# Predictions of a model fitted to DFT for possibly hypothetical materials (not calculations)

At the ML-r2SCAN level, Ca3Cu4Zn4 (Immm) shows an elastic constant (C44) of 21.2 GPa.
According to ML-r2SCAN, Y2NiPtGa4 (Amm2, #38) has a daylight through a 10 nm film of 24.8 %.
According to ML-r2SCAN, amorphous Fe27Ga12B61 (at.%) (remark: a learned potential made the glass) has a mean coordination of 10.0.
According to ML-r2SCAN+rVV10, a film of R-3m barium orthovanadate (0001) on P6_3/mmc silver cobalt oxide (0001) has an interface dipole of -2.33 eV.
According to ML-r2SCAN, Cu2SnTe3 (Imm2) has an elastic constant (C66) of 14.6 GPa.
At the ML-r2SCAN+rVV10 and r2SCAN level, Ba2GeSe2S2 (P2_1/m, #11) shows an electron Frohlich coupling of 2.39.
At the ML-r2SCAN+rVV10 level, CaFeS (P6_3/mmc, #194) shows a hydrostatic bulk modulus of 66 GPa.
At the ML-r2SCAN level, As2(SO4)3 (P2_1/c, #14) shows an electron density of states mass of 3.9 m_e.
According to ML-r2SCAN+rVV10 with HSE06 band edges, a vacant lead site (VPb) in lead(II) oxide (PbO) (Pbcm, #57) (at the chemical potential limit most favorable to the defect) (remark: further charges may be stable) has a formation energy with Fermi level at valence band top (charge 0) of 3.04 eV.
According to ML-r2SCAN+U, MnRhTaO6 (P4_2nm, #102) has a distance to the next valence band of its spin of 0.003 eV.
At the ML-r2SCAN+rVV10 level, Cd2Mg2TeSe3 (C2) shows a formation energy with spin-orbit coupling of -1.00 eV/atom.
At the ML-r2SCAN+rVV10 level, SnCl2O6F2 (P21) shows a bulk over shear modulus of 1.58.
According to ML-r2SCAN+rVV10, Y48Bi14BSb2Pd7 (Fddd, #70) has a resistivity times mean free path of 43.9 ×10⁻¹⁶ Ω m².
According to ML-HSEsol, Zr2N2Te (Immm, #71) has a density of 6.05 g/cm³.
According to ML-r2SCAN+rVV10, C10H19As2Ni4P (P21) has a predicted least direct gap of 1.41 eV.
At the ML-r2SCAN level, Ra2HoBiO6 (Fm-3m, #225) shows a reflectance below the gap of 0.129.